Estimates, from a fitted model

Working with tetragonal Al$_3$SiAu (I4/mmm)? Remember its ML-estimated lattice constant a is 0.4430 nm.

Working with cubic Dy$_2$Pt$_2$O$_7$ (Fd$\bar{3}$m)? Remember its ML-estimated lattice constant a is 0.967 nm.